Machine-learning estimates, not calculations

rhombohedral GeTe(11-20) on a Te2O5(001) substrate was studied in surrogate r2SCAN+rVV10, where its work of interfacial separation equals 0.6 J m-2. Within surrogate r2SCAN+rVV10, NbPd3(001) on a BaZrN2(001) substrate (remark: this method failed a lab check: work of separation) is found to have a work of interfacial separation of 1.52 J m-2. Ti(10-11) on a V(100) substrate was studied in surrogate r2SCAN+rVV10, where its work of interfacial separation equals 4.39 J m-2. Within surrogate r2SCAN+rVV10, Pnnm PtGe2(110) on Fm-3m Pt(111) is found to have a work of interfacial separation of 3.2 J m-2. Within surrogate r2SCAN+rVV10, Sr2Nb5O9(001) on an In(001) substrate is found to have a work of interfacial separation of 0.87 J m-2. Within surrogate r2SCAN+rVV10, NdS(100) on a Nb3Ge(100) substrate is found to have a work of interfacial separation of 1.84 J m-2. Within surrogate r2SCAN+rVV10, Al(100) on a Pb2OClF(010) substrate (remark: this method failed a lab check: work of separation) is found to have a work of interfacial separation of 0.44 J m-2. Within surrogate r2SCAN+rVV10, a film of Ba(110) on RuO2(101) (remark: this method has passed no lab check, and failed one on pairs that react) is found to have a work of separation (WoS) of 2.75 J m-2.